# Output of a DFT surrogate for real and hypothetical materials (not first-principles results)

cubic SnTe(100)/tetragonal AgInS<sub>2</sub>(110) stack by ML-r2SCAN+rVV10 => interface dipole -0.84 eV
La<sub>2</sub>ScInS<sub>6</sub> (R3, No. 146), temperature: 300 K by ML-r²SCAN => phononic thermal diffusivity 0.95 mm²/s